# Surrogate-model predictions for real and hypothetical materials (not calculations)

ML-HSE run on C5H8N2S in Cmcm finished: estimated band gap = 3.91 eV